Rough figures, taken from calculations and perturbed at random

Compound  Symmetry  Case  Method  Remark  Result
hexagonal La2O3  P-3m1  F on O's site next to Si on La's site  approximate DFT-HSE06  a level of F_O(0) may be missing  complex binding energy (neutral pair from neutral constituents, > 0 is attractive) 0.8 eV
c-indium sesquioxide  -  germanium–molybdenum complex (Ge(In)–Mo(In))  approximate DFT-HSE06  -  complex binding energy (neutral pair from neutral constituents, > 0 is attractive) -0.63 eV
silicon  -  tellurium–oxygen complex (Te(Si)–O(i))  approximate DFT-HSE06  -  complex binding energy (Te(Si)^0 + O(i)^0 -> (Te(Si)–O(i))^0, > 0 is attractive) 0.02 eV
ferroelectric orthorhombic hafnium dioxide  -  lanthanum–silicon complex (La(Hf)–Si(Hf))  approximate DFT-HSE06  -  complex binding energy (Fermi level in the middle of the gap, > 0 is attractive) 0.21 eV
rutile stannic oxide  -  indium–zinc complex (In(Sn)–Zn(Sn))  approximate DFT-HSE06  the host may rearrange around In_Sn–Zn_Sn(-1)  double acceptor level (2−/−) above E_v 1.6 eV
β-silicon nitride  -  carbon–vacancy complex (C(Si)–V(Si))  approximate DFT-HSE06  C_Si–v_Si(+2) can rearrange into a lower defect; the host may rearrange around C_Si–v_Si(+2); C_Si–v_Si(+1) can rearrange into a lower defect; the host may rearrange around C_Si–v_Si(+1); C_Si–v_Si can rearrange into a lower defect  double donor level (+/2+) above E_v 0.34 eV
ordered Hf0.5Zr0.5O2  Pc, No. 7  silicon–strontium complex (Si(Hf)–Sr(Hf)), an ordered alloy  approximate DFT-HSE06  the host may rearrange around Si_Hf–Sr_Hf(0)  transition level (2−/0) below E_c 3.9 eV
aluminum nitride  -  scandium–nitrogen complex (Sc(Al)–N(i))  approximate DFT-HSE06  -  acceptor level (−/0) above E_v 2.97 eV
HfSiO4  I41/amd  Al on Si's site next to interstitial H  approximate DFT-HSE06  -  complex binding energy (Fermi level in the middle of the gap, > 0 is attractive) 0.76 eV
IGZO  P2/m, No. 10  zinc–vacancy complex (Zn(Ga)–V(In)), an ordered alloy  approximate DFT-HSE06  the host may rearrange around Zn_Ga–v_In(-1); Zn_Ga–v_In can rearrange into a lower defect  transition level (3−/−) above E_v 1.34 eV
zinc(II) oxide  -  sodium–sulfur complex (Na(Zn)–S(O))  approximate DFT-HSE06  a level of Na_Zn may be missing  complex binding energy (Na(Zn)^- + S(O)^0 -> (Na(Zn)–S(O))^-, > 0 is attractive) -0.19 eV
silicon carbide  P6_3mc, No. 186  V(Si)-mediated Ge(Si) diffusion, 4H, neutral, unpaired electrons: 2  approximate DFT-r2SCAN  -  barrier to migration along, but not necessarily only along, [2 1 0] 4.62 eV
anatase TiO2  I41/amd  Nb on Ti's site next to a vacancy of Ti  approximate DFT-HSE06  the host may rearrange around Nb_Ti–v_Ti(0); the host may rearrange around v_Ti(0)  complex binding energy (neutral pair from neutral constituents, > 0 is attractive) 1.11 eV
cubic yttrium(III) oxide  Ia-3, No. 206  aluminum–germanium complex (Al(Y)–Ge(Y))  approximate DFT-HSE06  some electrons of Al_Y–Ge_Y(-3) may be the host's own  transition level (3−/−) above E_v 5.28 eV
zinc-blende Si0.5Ge0.5  -  boron–hydrogen complex (B(Si)–H(i)), an ordered alloy  approximate DFT-HSE06  B_Si–H_i(0) can rearrange into a lower defect; B_Si(-1) can rearrange into a lower defect  complex binding energy (B(Si)^- + H(i)^+ -> (B(Si)–H(i))^0, > 0 is attractive) 0.31 eV
h-boron nitride  P6_3/mmc, No. 194  carbon–vacancy complex (C(B)–V(N))  approximate DFT-HSE06  C_B–v_N can rearrange into a lower defect  donor level (0/+) above E_v 2.27 eV
zinc telluride  -  diffusion of interstitial tin, neutral  approximate DFT-r2SCAN  -  3D migration energy barrier E_m 0.58 eV
alpha-aluminium oxide  R-3c, No. 167  magnesium–titanium complex (Mg(Al)–Ti(Al))  approximate DFT-HSE06  -  double acceptor level (2−/−) above E_v 7.52 eV
gallium(III) phosphide  -  oxygen–hydrogen complex (O(P)–H(i))  approximate DFT-HSE06  -  transition level (0/2+) below E_c 1.73 eV
alpha-quartz silicon dioxide  P3_221, No. 154  phosphorus–phosphorus complex (P(Si)–P(Si))  approximate DFT-HSE06  the host may rearrange around P_Si–P_Si(0)  transition level (0/2+) above E_v 4.25 eV
β-gallia  C2/m, No. 12  calcium–lithium complex (Ca(Ga)–Li(Ga))  approximate DFT-HSE06  the host may rearrange around Ca_Ga–Li_Ga(+1)  donor level (0/+) above E_v 0.61 eV
tungsten diselenide  P6_3/mmc, No. 194  diffusion of interstitial palladium, bulk 2H, neutral  approximate DFT-r2SCAN  -  (0 0 1) in-plane migration barrier 1.18 eV
rhombohedral perovskite lanthanum aluminum oxide  -  nitrogen–strontium complex (N(O)–Sr(La))  approximate DFT-HSE06  -  double acceptor level (2−/−) above E_v 2.2 eV
zinc-blende GaAs  F-43m  vacancy of Ga next to interstitial H  approximate DFT-HSE06  v_Ga–H_i can rearrange into a lower defect  double acceptor level (2−/−) below E_c 0.79 eV
cubic diamond (carbon)  -  sulfur–tin complex (S(C)–Sn(C))  approximate DFT-HSE06  -  complex binding energy (S(C)^2+ + Sn(C)^0 -> (S(C)–Sn(C))^2+, > 0 is attractive) -1.68 eV
platinum  -  V(Pt)-mediated Ni(Pt) diffusion  approximate DFT-r2SCAN  -  3D migration energy barrier E_m 1.12 eV
aluminum arsenide  -  diffusion of interstitial phosphorus, +1 charge state  approximate DFT-r2SCAN  -  3D migration energy barrier E_m 0.45 eV
germanium  -  V(Ge)-mediated C(Ge) diffusion, -2 charge state  approximate DFT-r2SCAN  -  3D migration energy barrier E_m 2.75 eV
monoclinic zirconium oxide  -  scandium–hydrogen complex (Sc(Zr)–H(i))  approximate DFT-HSE06  -  donor level (0/+) below E_c 5.29 eV
alpha-beryllia  -  vacancy–vacancy complex (V(O)–V(O))  approximate DFT-HSE06  -  double acceptor level (2−/−) above E_v 7.46 eV
magnesia  -  diffusion of interstitial hydrogen, +1 charge state  approximate DFT-HSE06  -  3D migration energy barrier E_m 0.24 eV
GaN  P63mc  O migration by the vacancy mechanism, wurtzite, on N's site, paired with a vacancy of N, charge +2  approximate DFT-HSE06  The guest and the vacancy have formal charges of one sign, so they may repel, and be kept together only by the definition  (0 0 1) in-plane migration barrier 4.14 eV